Q: What does ML-r²SCAN give for rhombohedral Al$_{6}$Zn$_{6}$InSi$_{3}$ [R3, #146]?
A: The plasma frequency is 6.1 eV.

Q: What does ML-r2SCAN+rVV10 give for monoclinic Al$_{4}$SnSe$_{7}$ [Cm, #8] (remark: without LO-TO splitting)?
A: The maximum zone-center phonon frequency (no LO-TO splitting) is 433 cm-1.

Q: What does ML-r2SCAN+rVV10 with HSE06 band edges give for an InGaP$_{2}$(112) [zincblende (110)]/ZnGa$_{2}$O$_{4}$(110) junction?
A: The VBO (InGaP$_{2}$ relative to ZnGa$_{2}$O$_{4}$) is 2.8 eV.

Q: What does ML-r2SCAN+rVV10 give for LiSc(IO3)4 [P-1]?
A: The heat of formation is -1.1 eV/atom.